tetragonal CaIrIn5 (space group P4/mmm, No. 123) / ML-r²SCAN / reflectivity for light of wavelength 550 nm: 63 %